ML estimates (not simulated directly)

yttrium sulfide (Y2S3) [C2/m], (110) facet, from the bulk band edges / ML-r²SCAN / IP 6.09 eV
Ho2Sn3Ge3Br2O11(0001) surface [R-3], from the bulk band edges / ML-HSE06 (remark: 4f levels left out) / IP 6.63 eV